Surrogate-model predictions

| Crystal | Method | Work of separation [J/m²] |
|---|---|---|
| Cd(10-10) on an Y3Ge4(001) substrate | surrogate r2SCAN+rVV10 | 1.62 |